# Surrogate-model predictions (not simulated directly)

- ordered YAl1.5In3.5C4N2 [Cm]: ML-r2SCAN+rVV10 K0 89 GPa
- La-doped TeO2 glass (21 cation % La): ML-r2SCAN with HSE06's shift (remark: a learned potential made the glass; this method failed a lab check) estimated Tauc band gap 3.71 eV
- Hf-Al-Nb-O glass (cation ratio Hf:Al:Nb = 70:27:3): ML-r2SCAN with HSE06's shift (remark: a learned potential made the glass; this method failed a lab check) estimated Tauc band gap 4.84 eV
- AlxGa1−xSb (x = 0.875)/gallium antimonide heterojunction on InAs(001): ML-HSE06+SOC (remark: this method failed a lab check) conduction-band edge of the second layer above that of the first layer -0.37 eV